According to ML-r2SCANh, MnCd12As23 (P1) has an ε∞ of 11.8.
According to ML-r²SCAN, Cd2CoWN4 (I-42m) has a rigidity modulus of 41.3 GPa.
According to ML-r2SCAN+rVV10, the TiTe2/1L MoSSe (S side down) junction has an ideal work of separation (unrelaxed) of 0.28 J/m².
According to ML-HSE06 with spin–orbit coupling, the junction between In0.375Ga0.625As0.4375P0.5625 and In0.5625Ga0.4375As, (001) orientation, at the in-plane lattice constant of GaSb (remark: this method failed a lab check) has a valence band step from the second layer to the first layer of -0.02 eV.
According to ML-r2SCAN, quasi-harmonic to first order, Mg14Zn2Ga3Sn (I-43m) has a mean linear thermal expansion coefficient at 300 K from r2SCAN of 20.1 ppm/°C.
According to ML-r²SCAN, a Zr3Cu4Si2/InAs (100) Schottky junction has a specific interfacial energy of 0.20 J/m².
At the ML-r²SCAN level, Zr4AlN2 (P63/mmc) shows a rigidity modulus of 95 GPa.
At the ML-HSE06 with spin–orbit coupling level, the junction between In0.5625Al0.4375As0.875Sb0.125 and AlAs0.3125Sb0.6875, (001) orientation, at the in-plane lattice constant of GaSb (remark: this method failed a lab check) shows a valence band step from the second layer to the first layer of -0.09 eV.
At the ML-r²SCAN level, the PtZn32Sb31(101) surface (P4/n) shows a ΔE_H* (r2SCAN) of -0.32 eV.
According to ML-r²SCAN, a Pt3Y/SiO2 gate stack (remark: a learned potential made the glass; this method failed a lab check) has an effective work function of 4.22 eV.
According to ML-r²SCAN, Nd3ScCu8Te4 (I4mm) has an intraband plasma frequency of 2.74 eV.
According to ML-r²SCAN, the InZn3(110) surface (Fm-3m) has a work function of 4.27 eV.
According to ML-r²SCAN, Fe3Si on InAlAs2(001) has a specific interfacial energy of 2.01 J/m².
According to ML-HSE06, on the structure from r2SCAN, Ca3GaN3 (P21/c) has a high-frequency dielectric constant (HSE06) of 5.24.
At the ML-r2SCAN+rVV10 level, the Cu (100)/1L WSSe (S side down) junction shows an ideal work of separation (unrelaxed) of 0.96 J/m².
According to ML-r²SCAN, the Ti_Sn–Sn_Ti double antisite in Ti4Sn2C3 (P-3m1) (charge: 0) has a close anti-site pair energy of 3.56 eV.
According to ML-HSE06, Al3In3FeGe4Se12 (R3m) has a predicted electronic band gap of 1.58 eV.
At the ML-r²SCAN level, Pr2Cu7P4 (Pmn21) shows an intraband plasma frequency of 2.18 eV.
According to ML-r²SCAN, a neutral Ni vacancy in Ni3Cu3Al2 (Pmmm) (Ni-rich) has an E_f of 1.51 eV.
At the ML-r²SCAN level, NaHf3As4 (Pm-3m) shows a bulk modulus B of 103 GPa.
According to an ML model of a dielectric-dependent hybrid with spin–orbit coupling, the junction between β-Al1.25Ga0.75O3 and β-Al1.25In0.25Ga0.5O3, (001) orientation, at the in-plane lattice constant of β-Al0.75Ga1.25O3 (remark: this method failed a lab check) has a conduction band step from the first layer to the second layer of -0.51 eV.
At the ML-r²SCAN level, LaNiRhSbP (P4/nmm) shows an intraband plasma frequency of 3.22 eV.
At the ML-r2SCAN+rVV10 with HSE06 band edges level, the Pb (111)/1L TiS3 junction (remark: this method failed a lab check) shows a Schottky barrier Φn of 0.19 eV.
According to ML-r²SCAN, Sc14ZrIn (Amm2) has a rigidity modulus of 34.2 GPa.